Estimates, from a fitted model

ML-estimated cell parameter a [Å]:
Ca2B2AsH3F18 [#194]: 8.44
Al3.89C2.76P0.24 [#166]: 3.401
NaAg2TaS4 [#121]: 6.70
Al1.06ZrAu0.94 [#194]: 5.013
YCoPd [#227]: 6.90
Pr3SnBr0.9O0.049S0.001 [#221]: 7.11
TbCuBi [P-62m]: 5.432
K2Tb3V2CO11 [#176]: 9.70
H5PdI4SO3F3 [R-3]: 9.35
cubic potassium hexabromopalladate(IV): 10.07
Mn0.494Al0.498Ni0.948Pd0.06 [#221]: 5.494
Si5P2Rh6 [#189]: 6.084
Cd0.06Mg0.94O [#225]: 4.030
Nd8Pt [#139]: 9.87
SrTePb2O6 [#148]: 6.78
LaMn2Rh2 [#139]: 4.804
YSbO4 [#136]: 5.852
YNGe [#129]: 3.616
AuCrFSr [#129]: 4.073
NaSnAu3 [Pa-3]: 8.51
Cs3MnO4·6H2O [#146]: 10.38
NaCSeO3F3 [#148]: 6.45
ErZnP [#216]: 4.672
Ga3Ir9S22 [P-3]: 7.62